Surrogate-model predictions

When P-6m2 WC(11-20) on Pm-3m LaZn(110) is calculated with ML-predicted r2SCAN+rVV10, the work of interfacial separation is 3.17 J/m².